| Compound | Method | Electron injection barrier [eV] |
|---|---|---|
| Pd (111)/polar orthorhombic hafnia-structured HfO₂ (100) stack | ML-r2SCAN+rVV10 with HSE06 band edges | 2.50 |
| Al3Sc(111) on BaO(001) (rock salt structure) | ML-r2SCAN+rVV10 with HSE06 band edges | 0.38 |
| Ni (001)/Sc₂Si₂O₇ (110) stack | ML-r2SCAN+rVV10 with HSE06 band edges | 2.00 |
| TiAl (101)/NaTaO₃ (010) stack | ML-r2SCAN+rVV10 with HSE06 band edges | 0.02 |
| CuPd (110)/GaPO₄ (011̄2) stack | ML-r2SCAN+rVV10 with HSE06 band edges | 2.72 |
| Ta (110)/CaMoO₄ (001) stack | ML-r2SCAN+rVV10 with HSE06 band edges | 0.58 |
| Ir (001)/Mg-terminated KMgF₃ (001) stack | ML-r2SCAN+rVV10 with HSE06 band edges | 5.37 |
| Ag(001) on MgAl2O4(001) (spinel structure) | ML-r2SCAN+rVV10 with HSE06 band edges | 3.04 |
| Cu (001)/AlF₃ (011̄2) stack | ML-r2SCAN+rVV10 with HSE06 band edges | 1.95 |
| Hf (0001)/Si₂N₂O (110) stack | ML-r2SCAN+rVV10 with HSE06 band edges | 3.35 |
| TiN(001) on BaWO4(001) (scheelite structure) | ML-r2SCAN+rVV10 with HSE06 band edges | 1.02 |
| Cu (111)/La₂SiO₅ (100) stack | ML-r2SCAN+rVV10 with HSE06 band edges | 2.85 |